These calculated values have been blurred a little, so none is exact.

[approximate r²SCAN (VASP, relaxed)] The ΔE_seg (bulk reference) for phosphorus substituted for silicon at site 6 (next to 4 Ti and 3 Si) in atomic layer 1 of wide sample 4 of an amorphous Ti0.50Si0.50 contact on silicon is -0.78 eV.
In approximate r²SCAN (VASP, relaxed, cutoff ev: 500, datasets: semicore, spin orbit: False), the ΔE_seg (bulk reference) associated with the Sb_Si defect coordinated to 1 Co and 4 Si at site 4 in plane 2 of Si/a-Co0.50Si0.50 junction sample 2 is about -0.92 eV.
Note that the approximate r²SCAN (Ansatz, on VASP's structure) ΔE_seg (bulk reference) for the B_Si defect coordinated to 1 Ti and 4 Si at site 4 in plane 2 of Si/a-Ti0.50Si0.50 junction sample 15 is about -0.19 eV.
As for Al for Si in plane 5 (site 1, with 2 Ge and 2 Si as neighbours) at a contact of amorphous Ti0.50(Si,Ge)0.50 on Si0.5Ge0.5, sample 2, the ΔE_seg (bulk reference) with approximate r²SCAN (VASP, relaxed) comes out at -0.32 eV.
